Estimates, from a fitted model

# ML-estimated fundamental band gap [eV]; ML-estimated total thermal conductivity [W/(m K)]; ML-estimated bulk modulus [GPa]; ML-estimated highest phonon frequency [THz]
Sr3In2(PO4)4: 4.35, 1.9, 77, 34.6
TlGaSe1.7O0.3: 1.89, 0.51, 31.1, 15.0
Rb1.72K0.28NiO2: 2.38, 1.6, 29.4, 19.9
Rb2SP3O9: 5.87, 1.4, 29.3, 37.4
NaC1.9Te0.1O2: 3.15, 2.0, 29.3, 57.1
CdIn30S46: 2.21, 2.1, 60, 10.8
KTa3(WO6)2: 2.08, 3.3, 163, 28.0
Sc2SeO2: 2.65, 7.0, 128, 15.5
Ca2BeAs2: 1.49, 2.9, 55, 15.4
ZnMo0.74W0.26O4 [#88]: 3.42, 2.2, 102, 27.8
RbPb0.6Pd0.4I3: 1.28, 0.30, 13.5, 5.24
Ga0.95Sc0.05CuSe2: 1.72, 3.6, 67, 8.21
Mg0.94Be0.06Se: 4.42, 2.9, 60, 10.4
Ge2Se: 0.85, 4.5, 36.7, 8.13
ZnLiP0.6As0.4S4: 2.81, 1.8, 32.5, 16.5
Nb2Tl4Te4O19: 3.10, 1.3, 66, 26.2
KVZnO4: 3.43, 2.0, 37.5, 27.4
Pb0.7Ag0.3Se [#225]: 0.30, 0.50, 49.5, 3.90
Cr4Co2S9: 0.75, 3.4, 80, 11.3
Y2SI2O11: 4.62, 1.3, 54, 32.3
Cs2WO2.8Cl3.2: 3.89, 0.76, 13.2, 28.3
CuPtS3: 0.80, 5.9, 80, 11.5
AgGa0.87In0.13Te2: 1.26, 1.2, 40.1, 6.28
K0.3Cs2.7Sb: 1.26, 0.42, 13.0, 3.50